monoclinic W$_{4}$AgNb$_{4}$S$_{18}$ in No. 6 | ML-r²SCAN+rVV10 | ħω_p: 1.3 eV
Ga3NiDy in I4mm | ML-r2SCAN | ħω_p: 5.4 eV
tetragonal SnGaIr$_{2}$Ba in No. 129 | ML-r2SCAN | ħω_p: 3.6 eV
Sr2Pd6GaP in R-3m | ML-r2SCAN | ħω_p: 1.7 eV
orthorhombic Rh$_{2}$Ru$_{4}$Fe$_{6}$Ga$_{7}$ in No. 44 | ML-r2SCAN | ħω_p: 3.1 eV
rhombohedral GaPt$_{6}$Ba$_{2}$B in No. 166 | ML-r2SCAN | ħω_p: 3.0 eV
hexagonal ScCoGeBRuC in No. 187 | ML-r2SCAN | ħω_p: 3.4 eV
tetragonal GaFeMg in No. 139 | ML-r2SCAN | ħω_p: 4.4 eV
orthorhombic SnBaSb$_{2}$ in No. 62 | ML-r²SCAN+rVV10 | ħω_p: 1.3 eV
Mg8CoPd2 in P4/m | ML-r2SCAN | ħω_p: 4.2 eV
orthorhombic AuPdNi in No. 62 | ML-r2SCAN | ħω_p: 4.7 eV
orthorhombic Au$_{5}$RhMg$_{6}$ in No. 71 | ML-r2SCAN | ħω_p: 6.9 eV
orthorhombic Rh$_{5}$Cu$_{3}$ in No. 38 | ML-r2SCAN | ħω_p: 4.3 eV
tetragonal RhIr$_{3}$Ga$_{4}$Mg$_{2}$Y$_{2}$Ba in No. 99 | ML-r2SCAN | ħω_p: 3.5 eV
orthorhombic Mg$_{6}$LaSr in No. 38 | ML-r2SCAN | ħω_p: 3.1 eV
tetragonal Ir$_{4}$TaV$_{3}$ in No. 139 | ML-r2SCAN | ħω_p: 4.5 eV
monoclinic Al$_{3}$Cu$_{3}$Si in No. 9 | ML-r2SCAN | ħω_p: 5.4 eV
SrAu4 in I4/mmm | ML-r2SCAN | ħω_p: 5.0 eV
cubic Ni$_{2}$ScSb in No. 225 | ML-r2SCAN | ħω_p: 3.8 eV
YGaZn3 in Cmcm | ML-r2SCAN | ħω_p: 5.5 eV
orthorhombic Cr$_{5}$Hf$_{6}$Si$_{7}$ in No. 62 | ML-r2SCAN | ħω_p: 1.5 eV
Ho4GeSn3 in Pmm2 | ML-r2SCAN | intraband plasma energy at the r2SCAN level: 3.5 eV
Sc2TiFe9 in P4/mmm | ML-r2SCAN | ħω_p: 3.9 eV
TiCoZnSb2 in Pmn21 | ML-r²SCAN+rVV10 | ħω_p: 2.3 eV